Machine-learning estimates, not calculations

At the estimated hybrid DFT (HSE06) level, S on Ge's site next to interstitial Ni in diamond-cubic Ge (Fd-3m) (remark: shallow levels aren't counted) shows a charge-state transition level (+/0) referenced to the VBM of 0.25 eV.
At the ML-estimated hybrid DFT (HSE06) level, a pair made of a B-for-C substitution and a Mg-for-Si substitution in 4H-silicon carbide (P63mc, no. 186) shows a binding energy of the complex for neutral defects (isolated defects minus complex) of 1.4 eV.
At the ML-hybrid DFT (HSE06) level, F on Si's site next to interstitial Cr in zinc-blende SiGe (F-43m) (an ordered alloy) shows a binding energy of the complex for neutral defects (isolated defects minus complex) of 1.8 eV.
According to ML-estimated hybrid DFT (HSE06), a pair made of a Fe-for-Ga substitution and a Zr-for-Ga substitution in wurtzite gallium(III) nitride has a binding energy of the complex for Fe_Ga⁰ + Zr_Ga⁺ → (Fe_Ga–Zr_Ga)⁺ (isolated defects minus complex) of 0.09 eV.
At the estimated hybrid DFT (HSE06) level, a pair made of a B-for-Si substitution and a Ca-for-Si substitution in sinoite (disilicon dinitride oxide) shows a binding energy of the complex for B_Si⁻ + Ca_Si⁻ → (B_Si–Ca_Si)²⁻ (isolated defects minus complex) of 0.31 eV.
At the ML-hybrid DFT (HSE06) level, a pair made of an Al-for-W substitution and a P-for-Se substitution in 2H-tungsten diselenide shows a binding energy of the complex for neutral defects (isolated defects minus complex) of 0.52 eV.
According to ML-estimated hybrid DFT (HSE06), a pair made of a La-for-Zn substitution and a S-for-O substitution in wurtzite zinc(II) oxide has a binding energy of the complex for La_Zn⁺ + S_O⁰ → (La_Zn–S_O)⁺ (isolated defects minus complex) of -0.16 eV.
According to ML-predicted hybrid DFT (HSE06), a pair made of a Ba-for-Ga substitution and a F-for-O substitution in β-gallium(III) oxide (C2/m, no. 12) has a binding energy of the complex for Fermi level at the host's own trapped hole's level (isolated defects minus complex) of 0.42 eV.
At the surrogate hybrid DFT (HSE06) level, a pair made of a Be-for-La substitution and a Zr-for-La substitution in hexagonal lanthana shows a binding energy of the complex for Be_La⁻ + Zr_La⁺ → (Be_La–Zr_La)⁰ (isolated defects minus complex) of 0.5 eV.
According to estimated DFT (r2SCAN), S migration by the interstitial mechanism in ZrO2 (P21/c) (monoclinic, charge 0) has a migration barrier of 1.84 eV.
According to estimated DFT (r2SCAN), Zr migration by the vacancy mechanism in CdTe (F-43m) (zinc-blende, on Cd's site, paired with a vacancy of Cd, charge 0) has a migration barrier of 1.34 eV.
According to estimated hybrid DFT (HSE06), N on O's site next to Re on Hf's site in monoclinic HfO2 (P21/c) has a binding energy of the complex for N_O⁻ + Re_Hf⁰ → (N_O–Re_Hf)⁻ (isolated defects minus complex) of 0.24 eV.
At the ML-estimated hybrid DFT (HSE06) level, a pair made of a Fe-for-Zn substitution and a Sn-for-Zn substitution in zinc-blende ZnTe shows a binding energy of the complex for Fe_Zn⁰ + Sn_Zn²⁺ → (Fe_Zn–Sn_Zn)²⁺ (isolated defects minus complex) of 0.11 eV.
At the ML-predicted hybrid DFT (HSE06) level, a pair made of a Mo-for-W substitution and a Se-for-S substitution in 2H-tungsten disulphide (P63/mmc, no. 194) shows a binding energy of the complex for Fermi energy at the conduction band edge (isolated defects minus complex) of -0.1 eV.
According to estimated hybrid DFT (HSE06), Ni on La's site next to Zr on Al's site in rhombohedral LaAlO3 (R-3c) has a binding energy of the complex for Fermi energy at the conduction band edge (isolated defects minus complex) of 0.91 eV.
According to ML-estimated hybrid DFT (HSE06), a pair made of a Sb-for-Al substitution and an interstitial K atom in w-aluminum nitride (remark: shallow levels aren't counted) has a charge-state transition level (-/2-) under the CBM of 0.05 eV.
At the ML-estimated hybrid DFT (HSE06) level, a pair made of a Ca-for-In substitution and a W-for-In substitution in bixbyite indium(III) oxide (Ia-3, no. 206) shows a binding energy of the complex for Ca_In⁻ + W_In³⁺ → (Ca_In–W_In)²⁺ (isolated defects minus complex) of 1.35 eV.
At the ML-estimated hybrid DFT (HSE06) level, a pair made of a Be-for-Sn substitution and a F-for-O substitution in rutile stannic oxide shows a binding energy of the complex for Be_Sn⁻ + F_O⁺ → (Be_Sn–F_O)⁰ (isolated defects minus complex) of 1.21 eV.
According to ML-hybrid DFT (HSE06), a pair made of a C-for-Mo substitution and a Hf-for-Mo substitution in 2H-molybdenum disulphide has a binding energy of the complex for Fermi energy at the valence band edge (isolated defects minus complex) of 0.77 eV.
At the ML-predicted hybrid DFT (HSE06) level, a pair made of a Sc-for-B substitution and a Sr-for-B substitution in cubic boron arsenide (remark: shallow levels aren't counted) shows a charge-state transition level (0/-) referenced to the VBM of 0.96 eV.
At the estimated hybrid DFT (HSE06) level, a pair made of a Si-for-B substitution and a Sn-for-B substitution in hexagonal boron nitride (remark: shallow levels aren't counted) shows a charge-state transition level (2+/+) referenced to the VBM of 2.32 eV.
According to surrogate hybrid DFT (HSE06), a pair made of a F-for-As substitution and a Si-for-Al substitution in zinc-blende aluminum arsenide has a binding energy of the complex for neutral defects (isolated defects minus complex) of 1.24 eV.
At the ML-estimated hybrid DFT (HSE06) level, a pair made of an interstitial H atom and a Si interstitial in silicon-I shows a binding energy of the complex for Fermi energy at the conduction band edge (isolated defects minus complex) of 1.79 eV.
At the ML-DFT (r2SCAN) level, vacancy-assisted diffusion of substitutional Si on Zn sites in zinc-blende ZnSe (neutral) shows a migration barrier of 1.93 eV.